Surrogate-model predictions

Within ML-estimated hybrid DFT (HSE06), Mn on Ga's site next to Sr on Ga's site in wurtzite GaN (P63mc) is found to have a binding energy of the complex (neutral defects, energy cost of separating the pair) of 1.14 eV.

Lu on Sn's site next to interstitial Be in alpha-SnO (P4/nmm) was studied in estimated hybrid DFT (HSE06), where its binding energy of the complex (Fermi energy at the valence band edge, energy cost of separating the pair) equals 0.78 eV.